Estimates for ideal, clean interfaces

Within surrogate r²SCAN+rVV10, P4/mbm Ta3B2(100) on Pbcn Rh2S3(001) (remark: this method failed a lab check: work of separation) is found to have a work of separation per unit area of 3.74 J m-2.

monoclinic bismuth vanadate (010)/hafnium oxide (010) [Pbca] was studied in surrogate r²SCAN+rVV10, where its work of separation per unit area equals 2.49 J m-2.

Within surrogate r²SCAN+rVV10, P63/mmc Ru(10-10) on P21/c Pd7Se2(10-1) is found to have a work of separation per unit area of 3.78 J m-2.

Within surrogate r²SCAN+rVV10, ruthenium(0001)/copper(100) is found to have a work of separation per unit area of 3.93 J m-2.

Within surrogate r²SCAN+rVV10, Hf<sub>2</sub>Ge(101)/lanthanum borate (101) (remark: this method failed a lab check: work of separation) is found to have a work of separation per unit area of 1.33 J m-2.

Within surrogate r²SCAN+rVV10, I41md NbP(101) on I41/amd Sn(100) is found to have a work of separation per unit area of 1.82 J m-2.

P6/mmm YSi2(11-20) on R-3m Pt2Te3(0001) was studied in surrogate r²SCAN+rVV10, where its work of separation per unit area equals 0.74 J m-2.

Within surrogate r²SCAN+rVV10, the tetragonal zirconia-type hafnium oxide (101)/cerium(001) interface (remark: this method failed a lab check: a work of adhesion's change between two substrates) is found to have an interface separation energy of 1.91 J m-2.

niobium diantimonide (10-1)/palladium silicide (11-21) was studied in surrogate r²SCAN+rVV10, where its work of separation per unit area equals 1.69 J m-2.

Within surrogate r²SCAN+rVV10, vanadium(110)/Cu<sub>2</sub>CdSiTe<sub>4</sub>(001) (remark: this method failed a lab check: work of separation) is found to have a work of separation per unit area of 2.2 J m-2.

iridium(110)/rhombohedral molybdenum disulfide (0001) was studied in surrogate r²SCAN+rVV10 (remark: this method failed a lab check: work of separation), where its work of separation per unit area equals 2.05 J m-2.

barium sulfide (100)/Ca<sub>4</sub>Sb<sub>2</sub>O(001) was studied in surrogate r²SCAN+rVV10, where its work of separation per unit area equals 1.04 J m-2.

FeAl<sub>3</sub>Si<sub>2</sub>(110)/VTc(110) was studied in surrogate r²SCAN+rVV10, where its work of separation per unit area equals 3.83 J m-2.

Within surrogate r²SCAN+rVV10, SrMg(100)/tin dioxide (100) (remark: this method failed a lab check: work of separation) is found to have a work of separation per unit area of 2.55 J m-2.

Pm-3m YAg(111) on F-43m GaSb(111)A was studied in surrogate r²SCAN+rVV10 (remark: this method failed a lab check: work of separation), where its work of separation per unit area equals 2.2 J m-2.

fcc cobalt(111)/ruthenium dioxide (100) was studied in surrogate r²SCAN+rVV10, where its work of separation per unit area equals 3.08 J m-2.

Within surrogate r²SCAN+rVV10, P21/m HfS3(001) on Ia-3 Y2O3(110) is found to have a work of separation per unit area of 0.57 J m-2.

lead sulfide (100)/monoclinic zirconia(110) was studied in surrogate r²SCAN+rVV10, where its work of separation per unit area equals 0.88 J m-2.

Within surrogate r²SCAN+rVV10, LaPb<sub>3</sub>(110)/CaAg(010) is found to have a work of separation per unit area of 1.56 J m-2.

TaNi<sub>2</sub>(001)/Mo<sub>2</sub>GaC(0001) was studied in surrogate r²SCAN+rVV10, where its work of separation per unit area equals 5.24 J m-2.

the baddeleyite-type zirconia(−111)/tungsten(110) interface was studied in surrogate r²SCAN+rVV10 (remark: this method failed a lab check: a work of adhesion's change between two substrates), where its interface separation energy equals 1.83 J m-2.

Gd<sub>2</sub>BiO<sub>2</sub>(101)/silver(100) was studied in surrogate r²SCAN+rVV10, where its work of separation per unit area equals 1.12 J m-2.

nickel disilicide (111)/LiPd(0001) was studied in surrogate r²SCAN+rVV10, where its work of separation per unit area equals 3.15 J m-2.

1T'-MoTe<sub>2</sub>(001)/TiIr<sub>3</sub>(110) was studied in surrogate r²SCAN+rVV10, where its work of separation per unit area equals 1.81 J m-2.